A fitted model's guesses for real and hypothetical materials (not calculations)

crystal & symmetry & functional & remark & highest-frequency Γ mode without LO–TO splitting [cm-1] \\
\hline
HfMg2Mn5As2O14 & P-1 & ML-r2SCAN+U & without LO-TO splitting & 798 \\
scandium tin fluoride ScSnF7 & P2_1/c & ML-r2SCAN & without LO-TO splitting & 671 \\
RuCaBO5 & C2/c & ML-r2SCAN & without LO-TO splitting & 1002 \\
gold aluminum sulfide AuAl5S8 & F-43m & ML-r2SCAN & without LO-TO splitting & 459 \\